Estimates from a network trained on simulations for materials that may not exist.

ML-r2SCAN+rVV10 shifted to the HSE06 gap run on Cs4Ba2LaCuHgS6 (P-1) finished: photon energy hν at the 10 per micron onset of direct absorption = 2.7 eV
ML-r2SCAN+rVV10 shifted to the HSE06 gap run on Cs3Ge2Br3Cl4 (#44) finished: photon energy hν at the 10 per micron onset of direct absorption = 2.5 eV
ML-r2SCAN+rVV10 shifted to the HSE06 gap run on NaNpIn3Sn3Cl14 (#1) finished: photon energy hν at the 10 per micron onset of direct absorption = 3.1 eV
ML-r2SCAN+rVV10 shifted to the HSE06 gap run on AgY5S8 (#216) finished: photon energy hν at the 10 per micron onset of direct absorption = 3.7 eV
ML-r2SCAN shifted to the HSE06 gap run on KCsTiF6 (#149) finished: photon energy hν at the 10 per micron onset of direct absorption = 7.5 eV
ML-r2SCAN shifted to the HSE06 gap run on Cs2K2LiH14Rh3 (#65) finished: photon energy hν at the 10 per micron onset of direct absorption = 4.0 eV
ML-r2SCAN shifted to the HSE06 gap run on weberite-type Ca2Sb2O7 finished: photon energy hν at the 10 per micron onset of direct absorption = 5.4 eV
ML-r2SCAN+U shifted to the HSE06 gap run on CdAlRhO4 (#91) finished: photon energy hν at the 10 per micron onset of direct absorption = 4.2 eV
ML-r2SCAN+rVV10 shifted to the HSE06 gap run on Zr2BrI3 (P-6m2) finished: photon energy hν at the 10 per micron onset of direct absorption = 1.4 eV
ML-r2SCAN+rVV10 shifted to the HSE06 gap run on CsTbZn2H8 (#148) finished: photon energy hν at the 10 per micron onset of direct absorption = 5.2 eV
ML-r2SCAN shifted to the HSE06 gap with spin–orbit coupling run on Zn4AsPI2 (#82) finished: photon energy hν at the 10 per micron onset of direct absorption = 3.3 eV
ML-r2SCAN shifted to the HSE06 gap run on TbPrGdTmH4O8 (#2) finished: photon energy hν at the 10 per micron onset of direct absorption = 6.8 eV
ML-r2SCAN+rVV10 shifted to the HSE06 gap run on RbCeTiSe4 (#13) finished: photon energy hν at the 10 per micron onset of direct absorption = 3.3 eV
ML-r2SCAN+U shifted to the HSE06 gap run on HoAlF6 (#149) finished: photon energy hν at the 10 per micron onset of direct absorption = 10.3 eV
ML-r2SCAN+rVV10 shifted to the HSE06 gap run on LaYGeBr2 (#156) finished: photon energy hν at the 10 per micron onset of direct absorption = 1.0 eV
ML-r2SCAN shifted to the HSE06 gap run on LiGaOS (Pmc21) finished: photon energy hν at the 10 per micron onset of direct absorption = 4.9 eV
ML-r2SCAN+U shifted to the HSE06 gap run on Mg2Cd5Ni3C10O30 (#143) finished: photon energy hν at the 10 per micron onset of direct absorption = 6.2 eV
ML-r2SCAN shifted to the HSE06 gap run on K2Rh(NO)(NO2)2Br3 (P21/m) finished: photon energy hν at the 10 per micron onset of direct absorption = 2.5 eV
ML-r2SCAN+U shifted to the HSE06 gap run on Ba3Fe2O6 (#167) finished: photon energy hν at the 10 per micron onset of direct absorption = 4.1 eV
ML-r2SCAN+rVV10 shifted to the HSE06 gap run on C19H16ClRh (#5) finished: photon energy hν at the 10 per micron onset of direct absorption = 3.5 eV
ML-r2SCAN shifted to the HSE06 gap run on CsHCrO4 (#11) finished: photon energy hν at the 10 per micron onset of direct absorption = 4.5 eV
ML-r2SCAN+rVV10 shifted to the HSE06 gap run on ordered InSe0.5S0.5 (#69) finished: photon energy hν at the 10 per micron onset of direct absorption = 2.2 eV
ML-r2SCAN+rVV10 shifted to the HSE06 gap run on Cs5NbO4F2 (#38) finished: photon energy hν at the 10 per micron onset of direct absorption = 6.4 eV
ML-r2SCAN shifted to the HSE06 gap run on Ba2OSe (#36) finished: photon energy hν at the 10 per micron onset of direct absorption = 3.8 eV
ML-r2SCAN shifted to the HSE06 gap run on NH4YbBr3 (#146) finished: photon energy hν at the 10 per micron onset of direct absorption = 3.7 eV
ML-r2SCAN shifted to the HSE06 gap run on GaEu3O6 (#36) finished: photon energy hν at the 10 per micron onset of direct absorption = 3.4 eV
ML-r2SCAN+rVV10 shifted to the HSE06 gap run on K3PaSn2S6 (C2/m) finished: photon energy hν at the 10 per micron onset of direct absorption = 2.9 eV
ML-r2SCAN+rVV10 shifted to the HSE06 gap run on Si22H22N4NiO4 (#2) finished: photon energy hν at the 10 per micron onset of direct absorption = 3.2 eV
ML-r2SCAN+U shifted to the HSE06 gap run on Ba2PdPuO6 (#225) finished: photon energy hν at the 10 per micron onset of direct absorption = 2.2 eV
ML-r2SCAN+rVV10 shifted to the HSE06 gap run on BeGa2Te4 (#82) finished: photon energy hν at the 10 per micron onset of direct absorption = 2.6 eV
ML-r2SCAN+U shifted to the HSE06 gap run on C10H4O4Pb (#1) finished: photon energy hν at the 10 per micron onset of direct absorption = 4.2 eV
ML-r2SCAN shifted to the HSE06 gap run on monoclinic Cd3TeO6 finished: photon energy hν at the 10 per micron onset of direct absorption = 4.1 eV